{"compound": "(20-21)-oriented hexagonal Cs₂Co₁₂P₇ surface", "space_group": "P-6, #174", "method": "ML-r²SCAN", "surface energy [J/m2]": 1.0}
{"compound": "Ag2Au7", "space_group": "P-31m", "system": "(10-12) surface", "method": "ML-r²SCAN", "work function [eV]": 4.9}
{"compound": "ZrN(100)/SnS₂(0001) junction", "method": "ML-r2SCAN+rVV10", "remark": "this method failed a lab check", "work of separation [J/m²]": 1.9}
{"compound": "monoclinic LiBrO₂", "space_group": "P2₁/c, #14", "system": "iron-on-lithium substitution (Fe_Li)", "method": "ML-r2SCAN with HSE06 band edges", "remark": "further charges may be stable", "transition level above valence band (+1/0) [eV]": 2.8}